Crystal  Space group  Theory  Intraband plasma frequency [eV]
CsCuScS3  Cmcm  ML-r2SCAN  1.9
Zn3Cu7As6P3  Ibam  ML-r2SCAN  2.9
GaHf3  I4/mmm  ML-r2SCAN  3.8
Sr8RhPt2  C2/m  ML-r2SCAN  2.2
Ta2MoOs  P2_1/m  ML-r2SCAN  4.3
Hf2MoCo  P4/mmm  ML-r2SCAN  4.7
Sr2Pd2Cu  C2/c  ML-r2SCAN  3.3
Cr7ReN16  P-6m2  ML-r2SCAN  1.8
Ba3RhSe5  P4/mbm  ML-r2SCAN  1.8
Ti4GaSn  C2/m  ML-r2SCAN  2.9
YSc4Rh5  P6/mmm  ML-r2SCAN  4.4
Zr3VCo4  R-3  ML-r2SCAN  2.4